Estimated by a model fitted to DFT

Task: estimate the surrogate HSE06 result for the Cl_C-Se_C complex in 4H-SiC.
Answer: energy released by the reaction Cl_C(+1) + Se_C(+1) → Cl_C–Se_C(+2) 0.22 eV

Q: What does ML-HSE06 give for the nearest-neighbour configuration of the Hf vacancy and substitutional As on the O site in monoclinic HfO2 (P21/c)?
A: The binding energy with the Fermi level at the host's own trapped hole's level is 4.65 eV.

Q: What does ML-predicted HSE06 give for the C_Al-Mn_i pair in α-Al2O3 (R-3c)?
A: The binding energy in the neutral charge state is 4.34 eV.